Neither calculated nor measured, every value below is a machine-learned model's estimate of what the named method would find. Some random noise has been added.

As for interstitial C and the O_i defect side by side in Ge (Fd-3m) (remark: all defects neutral), the pairwise binding energy with ML-HSE06 comes out at 0.6 eV.
Here the neutral binding energy (referenced to the two isolated neutral defects, positive if pairing is favoured) for an extra Fe atom between lattice sites as a nearest neighbour of interstitial Pd in silicon is given by ML-HSE06 as 1.22 eV.
Checked the ML-HSE06 incremental binding energy (separate cluster and interstitial minus the combined complex, all neutral) for the vacancy-centred Te2V cluster in Si (Fd-3m) with Cl at an interstitial site attached and got 3.36 eV.
The table lists the ML-HSE06 binding energy (separated minus paired, all defects neutral) for the nearest-neighbour pair of a single Mn interstitial and C substituting for Si in SiGe, ordered as zinc blende (the real alloy is random) as 0.73 eV.
Question: For the W interstitial with the Nb interstitial as its nearest neighbour in silicon, what is the binding energy (drop in energy from two distant neutral defects to one neutral pair) in ML-HSE06? Answer: 1.1 eV.
Next is the defect in Ge made by adding Ni at an interstitial site to a dopant-vacancy complex of composition Se2V, where ML-HSE06 puts the attachment energy (one extra neutral interstitial joining a neutral cluster, positive if bound) at 2.3 eV.
The ML-HSE06 prediction for the overall cluster binding energy (all species neutral, positive when more stable than the fully separated parts) of a complex of one vacancy and one S and three Se on adjoining lattice sites in silicon is 10.7 eV.
The ML-HSE06 result for the complex binding energy (sum of the two neutral formation energies minus that of the neutral pair) of substitutional Ba adjacent to a single Mo atom replacing Si in silicon is about 2.28 eV.
